Task: estimate the ML-r2SCAN with HSE06's shift result for amorphous La44Hf20Ba19Bi17 oxide (remark: a learned potential made the glass; this method failed a lab check).
Answer: estimated Tauc gap energy ET 3.77 eV

Task: estimate the ML-r²SCAN result for CaBa2S3 [I4/mmm].
Answer: conduction-band effective mass 0.46 m_e